Surrogate-model predictions

Crystal & Theory & Interfacial work of separation [J/m²] \\
\hline
I4/mcm Mo2B(001) on P63/mmc AlTi4N3(0001) & ML-estimated r2SCAN+rVV10 & 5.32 \\
β-Ag$_2$MoO$_4$ (110)/tetragonal HgCdTe$_2$ (100) [zincblende (110)] & ML-estimated r2SCAN+rVV10 & 0.66 \\
cubic NaCl (100)/cubic TlBr (100) & ML-estimated r2SCAN+rVV10 & 0.17 \\
orthorhombic VB (001)/MAX-phase Ti$_2$GaN (0001) & ML-estimated r2SCAN+rVV10 & 5.09 \\